Estimates, from a fitted model

# ML-estimated electron affinity [eV]; ML-estimated Debye temperature [K]
Ba0.25Ca0.75ReH9 [P6_3/mmc] | 1.60 337
Ag2As6H12C3S3Br2 | 3.32 185
BAs3Mo | 4.35 419
GeSb0.1P1.9H16C6Cl2 | 2.29 228
Se0.95S0.05 | 4.08 150
Si4P2.385Sb0.265 | 4.23 484
Ca2Cr10O17 | 3.10 633
KCuS2 | 2.90 240